Estimates for ideal, clean interfaces

We ran ML-predicted r²SCAN+rVV10 on YCuS2 (100) with a PdCoO2 (01-15) overlayer (remark: this method failed a lab check: work of separation) and found that its interfacial work of separation is 1.28 J/m^2.